Rough figures, taken from calculations and perturbed at random

formula  case  functional  binding energy for all-neutral constituents [eV]
ferroelectric orthorhombic HfO2  Ta on Hf's site next to interstitial H  approximate HSE06  2.06